Surrogate-model predictions (not first-principles results).

Task: estimate the ML-DFT-r2SCAN result for Sc4CuAl3 (P4/mmm).
Answer: elastic stiffness constant C$_{66}$ 74 GPa